According to ML-r2SCAN shifted to the HSE06 gap, AmAl₂BiO₆ (P4₂/ncm) has a direct absorption at 589 nm of 0.0 per μm.

At the ML-r2SCAN+rVV10 shifted to the HSE06 gap level, C7H7AgO3S (P21/c) shows a direct absorption at 589 nm of 0.0 per μm.

At the ML-r2SCAN+U+rVV10 shifted to the HSE06 gap level, UAgCr₂Cl₆ (C2/m) shows a direct absorption at 589 nm of 0.0 per μm.

According to ML-r2SCAN+rVV10 shifted to the HSE06 gap, AuKI₆ (P1̄) has a direct absorption at 589 nm of 24.0 per μm.